This document contains no calculations or measurements, only machine-learned estimates of what each named method would give. Some random noise has been added.

With exchange and correlation described by estimated HSE06, the binding energy (positive if they attract) (between neutral defects) for interstitial Ag next to interstitial Zn in ZnTe (F-43m) is 0.6 eV.
For the interface between Pb(001) and Si-terminated Mo3Si(110) containing 8.4 atoms/nm² of B (remark: this method has passed no lab check, and failed one on pairs that react), the relaxed work of separation (impurity left on the energetically preferred surface) expected from estimated r2SCAN+rVV10 is about 1.4 J m-2.
Within estimated HSE06, the pair binding energy for neutral pair from neutral constituents (> 0 is attractive) for Ga on Ge's site next to interstitial Pd in zinc-blende SiGe (F-43m, an ordered alloy) comes to 1.0 eV.
The estimated r2SCAN relaxed separation work for the Rh(001)/Sc2O3(110) junction incorporating 7.3e14 atoms/cm² of Cl (remark: not checked against measurements) is 0.13 J m-2.
The estimated r2SCAN+rVV10 relaxed adhesion energy (work per area to split the interface, minimized over which surface keeps the impurity) for the Ca(111)/Al-terminated Ti2AlC(0001) interface with a sheet density of 5.2e14 F atoms per cm² (remark: this method has passed no lab check, and failed one on pairs that react) is 1.4 J m-2.
In this work, the work of separation after relaxation for HfN(110) coated with Nb(110), with Cr impurities at 4.6e14 cm⁻² at the boundary (remark: this method has passed no lab check, and failed one on pairs that react) at the estimated r2SCAN+rVV10 level is 4.2 J m-2.
The predicted segregation energy (energy change on moving the dopant from inside the semiconductor to its most stable interface site) for an interface between La5Si3 (relaxed from COD 1531377) and Ge(100) containing the Zn-on-Ge substitution (remark: an idealized interface), using estimated r2SCAN, is -1.83 eV.
